Surrogate-model predictions

Formula  Symmetry  System  Functional  Remark  Result
HfO2  Pca21  P on O's site next to interstitial Fe  ML-predicted HSE  shallow levels aren't counted  trap level E_t − E_v (8+/7+) 1.03 eV
α-Al2O3  R-3c  interstitial hydrogen paired with yttrium incorporated on the aluminum sublattice  ML-HSE  shallow levels aren't counted  trap level E_t − E_v (1+/1-) 5.42 eV
wurtzite AlN  -  interstitial chromium paired with boron incorporated on the aluminum sublattice  surrogate HSE  shallow levels aren't counted  trap level E_t − E_v (3+/2+) 0.68 eV